A fitted model's guesses for known or invented materials (not calculations).

We ran ML-r²SCAN+rVV10 with HSE06 band edges on MgAs₄(100) covered by TlAlF₄(001) and found that its valence band lineup (TlAlF₄ measured from MgAs₄) is -2.74 eV.

When ZnTiO₃(101̄4) covered by AlP(110) is calculated with ML-r²SCAN+rVV10 with HSE06 band edges, the valence band lineup (AlP measured from ZnTiO₃) is 2.52 eV.

When Ge(111) covered by AgCoO₂(0001) is calculated with ML-r²SCAN+rVV10 with HSE06 band edges, the valence band lineup (AgCoO₂ measured from Ge) is -1.44 eV.

When PbSe(111) covered by Cs₂Se₃(110) is calculated with ML-r²SCAN+rVV10 with HSE06 band edges, the valence band lineup (Cs₂Se₃ measured from PbSe) is -0.77 eV.

When CaO(100) covered by IrF₃(011̄2) is calculated with ML-r²SCAN+rVV10 with HSE06 band edges, the valence band lineup (IrF₃ measured from CaO) is -0.29 eV.

When Cs₂S₃(110) covered by InSe(0001) (P6̄m2) is calculated with ML-r²SCAN+rVV10 with HSE06 band edges, the valence band lineup (InSe measured from Cs₂S₃) is -0.81 eV.

We ran ML-r²SCAN+rVV10 with HSE06 band edges on SnO₂(100) covered by SrSnO₃(010), coincidence cell 2 and found that its valence band lineup (SrSnO₃ measured from SnO₂) is 0.31 eV.

We ran ML-r²SCAN+rVV10 with HSE06 band edges on Li₂Se(111) covered by HfS₂(0001) and found that its valence band lineup (HfS₂ measured from Li₂Se) is -1.33 eV.

We ran ML-r²SCAN+rVV10 with HSE06 band edges on ZnGeN₂(100) covered by GaSb(110) and found that its valence band lineup (GaSb measured from ZnGeN₂) is 1.82 eV.

We ran ML-r²SCAN+rVV10 with HSE06 band edges on P3121 BaZnO2(01-12) on P42/mnm TiO2(101) and found that its valence band lineup (BaZnO₂ measured from TiO₂) is -0.18 eV.

We ran ML-r²SCAN+rVV10 with HSE06 band edges on cubic GeTe(111) covered by cubic C(111) and found that its valence band lineup (C measured from GeTe) is -1.39 eV.

When LaOF(101) covered by GaSb(110) is calculated with ML-r²SCAN+rVV10 with HSE06 band edges, the valence band lineup (GaSb measured from LaOF) is 3.56 eV.